Values estimated by a neural network for known or invented materials

Within ML-HSE06 + SOC, the junction between In₀.₃₁₂₅Ga₀.₆₈₇₅As₀.₁₂₅Sb₀.₈₇₅ and AlGaSb (31.25% Al), strained to In₀.₅Al₀.₅As (001) (remark: this method failed a lab check) is found to have an electron barrier from the first layer into the second of 0.3 eV.

Within ML-HSE06 + SOC, ZnSe/Al0.0625Ga0.9375Sb on GaSb(001) (remark: this method failed a lab check) is found to have an electron barrier from the first layer into the second of 0.4 eV.

Within ML-HSE06 + SOC, the junction between In₀.₉₃₇₅Al₀.₀₆₂₅As₀.₅P₀.₅ and GaAsSb (50% Sb), strained to GaSb (001) (remark: this method failed a lab check) is found to have an electron barrier from the first layer into the second of 0.1 eV.

Within ML-HSE06 + SOC, Al0.3125Ga0.6875As/AlP on GaAs(001) (remark: this method failed a lab check) is found to have an electron barrier from the first layer into the second of -0.6 eV.

the junction between AlGaSb (50% Al) and CdS, strained to InAs (001) was studied in ML-HSE06 + SOC (remark: this method failed a lab check), where its electron barrier from the first layer into the second equals -1.0 eV.

the junction between InGaAs (81.25% In) and InGaAs (93.75% In), strained to GaSb (110) was studied in ML-HSE06 + SOC (remark: this method failed a lab check), where its electron barrier from the first layer into the second equals 0.0 eV.

In0.375Ga0.625As0.875Sb0.125/In0.375Al0.625As0.625Sb0.375 on In0.125Al0.875Sb(001) was studied in ML-HSE06 + SOC (remark: this method failed a lab check), where its electron barrier from the first layer into the second equals 0.8 eV.

InP0.125Sb0.875/Cd0.875Mg0.125S0.1875Te0.8125 on InP0.25Sb0.75(001) was studied in ML-HSE06 + SOC (remark: this method failed a lab check), where its electron barrier from the first layer into the second equals 0.4 eV.

In0.75Ga0.25As0.75Sb0.25/AlP0.125Sb0.875 on InAs(001) was studied in ML-HSE06 + SOC (remark: this method failed a lab check), where its electron barrier from the first layer into the second equals 1.2 eV.

In0.75Ga0.25As0.5P0.5/In0.125Al0.875As0.125P0.0625Sb0.8125 on GaAs(001) was studied in ML-HSE06 + SOC (remark: this method failed a lab check), where its electron barrier from the first layer into the second equals 0.3 eV.

the junction between AlAsSb (31.25% Sb) and AlAsP (37.5% P), strained to InP (001) was studied in ML-HSE06 + SOC (remark: this method failed a lab check), where its electron barrier from the first layer into the second equals -0.3 eV.

Within ML-HSE06 + SOC, the junction between InGaSb (62.5% In) and In₀.₀₆₂₅Al₀.₅Ga₀.₄₃₇₅Sb, strained to In₀.₃₇₅Al₀.₆₂₅Sb (001) (remark: this method failed a lab check) is found to have an electron barrier from the first layer into the second of 0.5 eV.